compound; functional; unrelaxed work of separation [J/m²]
monolayer MoSSe (S side down) on Ca2N; ML-r2SCAN+rVV10; 1.81